Estimated by a model fitted to DFT

Within surrogate r2SCAN+rVV10, ZrRu(100) [Pm-3m] on top of TaGe2(0001) [P6222] is found to have a work of separation of 4.19 J/m2.
TiGa3(101) [I4/mmm] on top of ZrSi(010) [Cmcm] was studied in surrogate r2SCAN+rVV10, where its work of separation equals 2.64 J/m2.
TaRu(110) [P4/mmm] on top of TbMg(100) [Pm-3m] was studied in surrogate r2SCAN+rVV10, where its work of separation equals 3.25 J/m2.
PtSn(10-10) [P63/mmc] on top of PtTe2(0001) [P-3m1] was studied in surrogate r2SCAN+rVV10, where its work of separation equals 0.67 J/m2.
WN(0001) [P-6m2] on top of AlPO4(10-10) [P3121] was studied in surrogate r2SCAN+rVV10 (remark: this method failed a lab check: work of separation), where its work of separation equals 1.2 J/m2.
InSb(100) [F-43m] on top of Na3OCl(100) [Pm-3m] was studied in surrogate r2SCAN+rVV10, where its work of separation equals 1.1 J/m2.
Nb(110) [Im-3m] on top of Ta2N(10-10) [P-31m] was studied in surrogate r2SCAN+rVV10, where its work of separation equals 4.3 J/m2.
Within surrogate r2SCAN+rVV10, I-42m Cu2ZnGeSe4(001) on P63/mmc MgMoN2(10-12) is found to have a work of separation of 0.61 J/m2.